Within ML-r2SCAN+rVV10, amorphous hafnium magnesium lanthanum oxynitride (Mg/(Hf+Mg+La) = 0.31, La/(Hf+Mg+La) = 0.3, N/(N+O) = 0.5) (remark: a learned potential made the glass) is found to have an elastic modulus (E) of 108 GPa.

amorphous Co0.56Fe0.3Zr0.1Si0.04 was studied in ML-r²SCAN (remark: a learned potential made the glass; the modulus is about 15% above a fully relaxed glass's), where its elastic modulus (E) equals 147 GPa.

amorphous Zr0.35La0.31Ti0.19Y0.15O1.77 was studied in ML-r2SCAN+rVV10 (remark: a learned potential made the glass), where its elastic modulus (E) equals 109 GPa.

Within ML-r2SCAN+rVV10, amorphous B0.37Si0.32Na0.31O1.35 (remark: a learned potential made the glass) is found to have an elastic modulus (E) of 40.3 GPa.

Within ML-r2SCAN+rVV10, amorphous Sb54S16Te30 (remark: a learned potential made the glass) is found to have an elastic modulus (E) of 23.4 GPa.

Within ML-r2SCAN+rVV10, amorphous Si54B21La14Ti11 oxide (remark: a learned potential made the glass) is found to have an elastic modulus (E) of 59 GPa.

amorphous silicon-carbon-hydrogen (57 at.% Si, 37 at.% C and 6 at.% H, 2.423 g/cm3) was studied in ML-r2SCAN+rVV10 (remark: a learned potential made the glass), where its elastic modulus (E) equals 172 GPa.

amorphous Mo0.63Al0.21W0.16 was studied in ML-r²SCAN (remark: a learned potential made the glass; the modulus is about 15% above a fully relaxed glass's), where its elastic modulus (E) equals 180 GPa.

Within ML-r2SCAN+rVV10, amorphous Ge0.24Te0.69S0.07 (remark: a learned potential made the glass) is found to have an elastic modulus (E) of 19.8 GPa.

Within ML-r2SCAN+rVV10, amorphous Zr0.62Ti0.38O2 (remark: a learned potential made the glass) is found to have an elastic modulus (E) of 135 GPa.

Within ML-r2SCAN+rVV10, amorphous boron-carbon-nitrogen-hydrogen (14 at.% B, 54 at.% C, 8 at.% N and 24 at.% H, 2.766 g/cm3) (remark: a learned potential made the glass) is found to have an elastic modulus (E) of 484 GPa.

Within ML-r2SCAN+rVV10, amorphous B0.25C0.09N0.66 (1.925 g/cm3) (remark: a learned potential made the glass) is found to have an elastic modulus (E) of 100 GPa.

Within ML-r2SCAN+rVV10, amorphous Zr52Al31Ta17 oxide (remark: a learned potential made the glass) is found to have an elastic modulus (E) of 135 GPa.

Within ML-r2SCAN+rVV10, amorphous Ta0.47Bi0.34Ti0.19O2.06 (remark: a learned potential made the glass) is found to have an elastic modulus (E) of 78 GPa.

Within ML-r2SCAN+rVV10, amorphous Ti0.55Nb0.45O2.23 (remark: a learned potential made the glass) is found to have an elastic modulus (E) of 94 GPa.

Within ML-r2SCAN+rVV10, amorphous C3H (1.960 g/cm3) (remark: a learned potential made the glass) is found to have an elastic modulus (E) of 173 GPa.

amorphous Zr76Si24 oxide was studied in ML-r2SCAN+rVV10 (remark: a learned potential made the glass), where its elastic modulus (E) equals 119 GPa.

Within ML-r2SCAN+rVV10, amorphous Ga0.62Te0.38 (remark: a learned potential made the glass) is found to have an elastic modulus (E) of 47.8 GPa.

Within ML-r2SCAN+rVV10, amorphous Ga0.18Ge0.22Se0.12S0.48 (remark: a learned potential made the glass) is found to have an elastic modulus (E) of 31.0 GPa.

amorphous Ge0.35As0.28Te0.19S0.18 was studied in ML-r2SCAN+rVV10 (remark: a learned potential made the glass), where its elastic modulus (E) equals 31.3 GPa.

amorphous zirconium strontium gallium oxynitride (Sr/(Zr+Sr+Ga) = 0.25, Ga/(Zr+Sr+Ga) = 0.09, N/(N+O) = 0.12) was studied in ML-r2SCAN+rVV10 (remark: a learned potential made the glass), where its elastic modulus (E) equals 105 GPa.

Within ML-r2SCAN+rVV10, amorphous Sb25P75 (remark: a learned potential made the glass) is found to have an elastic modulus (E) of 32.3 GPa.

Within ML-r²SCAN, amorphous Co0.78Zr0.22 (remark: a learned potential made the glass; the modulus is about 15% above a fully relaxed glass's) is found to have an elastic modulus (E) of 133 GPa.

amorphous In0.7Al0.17Sr0.13O1.43 was studied in ML-r2SCAN+rVV10 (remark: a learned potential made the glass), where its elastic modulus (E) equals 99 GPa.